Estimates, from a fitted model

Columns: ML-estimated band gap [eV]; ML-estimated static dielectric constant; ML-estimated modulus of compression [GPa]; ML-estimated Debye temperature [kelvins]
Mg₃Mo₀.₂₅W₀.₇₅N₄ = 3.1 11 120 520
Y₂O₂.₉₇S₀.₀₃ (No. 164) = 5.6 12 150 490
Ba₂CrCoO₆ = 1.0 17 110 350
Hf₃Al₄B₂N₁₀ = 3.4 15 180 570
Si₀.₀₂Ge₀.₉₈O₂ (No. 152) = 5.4 6.2 44 360
I-4 AgCuHgSiSe4 = 1.2 14 59 190
LiH₃Se₂O₅.₉₄C₀.₀₆ = 5.0 7.5 27 320
Li₃Al₃SiSe₈ = 3.5 8 33 250